A machine-learned model estimated all of the following values to approximate the stated functional; they are not calculations or measurements. Some random noise has been added.

Checked the surrogate hybrid DFT (HSE06) complex binding energy (neutral pair from neutral constituents, positive if bound) for oxygen at an interstitial site paired with hydrogen at the tellurium position in zincblende cadmium telluride and got 2.5 eV.
For CoAl(110) on MoB2(01-12) with 3.1e14 atoms/cm² of C trapped beneath the film (remark: this method has passed no lab check, and failed one on pairs that react), the surrogate r2SCAN+rVV10 work of separation (relaxed, with the impurity staying on whichever surface gives the lower energy) is 3.9 J m-2.
For α-Ge containing the Zr_i defect attached to the dopant-decorated vacancy AsV, the capture energy (drop in energy on adding one neutral interstitial to the neutral cluster) at the surrogate hybrid DFT (HSE06) level of theory is about 2.8 eV.
System: the Pd(111)/Ti-terminated TiB2(0001) interface with an amount of C equivalent to 3/4 ML (remark: this method has passed no lab check, and failed one on pairs that react); functional: surrogate r2SCAN+rVV10; relaxed work of separation: about 3.14 J m-2.
In surrogate hybrid DFT (HSE06), the pairing energy (neutral defects, energy released on pairing) associated with a defect pair of a vanadium interstitial defect and a rhenium dopant on a silicon site in zincblende Si0.5Ge0.5 (F-43m, no. 216, alloy with ordered site occupancy) is 2.7 eV.
Surrogate hybrid DFT (HSE06) | a complex of one vacancy and one Sb and three N on adjoining lattice sites in silicon-I | vacancy-dopant cluster binding energy (amount by which the neutral cluster lies below all its isolated neutral parts) | about 9.41 eV
The binding energy of the complex (isolated defects minus complex) for neutral pair from neutral constituents for the complex formed by As at a substitutional site and Sb at a substitutional site in Si, according to surrogate hybrid DFT (HSE06), is 0.09 eV.
Result for Ni(111) on Pt-terminated PtCoO2(0001) with N at 0.11 monolayer coverage trapped beneath the film (remark: this method has passed no lab check, and failed one on pairs that react), surrogate r2SCAN+rVV10 level, work of separation (relaxed separated slabs minus the joined interface, per unit area, with the impurity on its preferred side): 5.0 J m-2.
Going by surrogate hybrid DFT (HSE06), the total cluster binding energy for the Se2MgV cluster in germanium (Ge) (remark: all defects neutral) should be 6.2 eV.
Q: What is the surrogate DFT (r2SCAN) segregation energy (best interface site versus semiconductor bulk, negative values favour pile-up) for a single Ti interstitial at an interface site in the VGe2/SiGe(001) stack (remark: an idealized interface)? A: -2.5 eV.
For a single As atom replacing Si sitting between the Gd3Si5 film and the SiGe(110) surface (remark: an idealized interface), we find the surrogate DFT (r2SCAN) minimum segregation energy (interface minus semiconductor interior, at the most favourable site) to be about -1.7 eV.
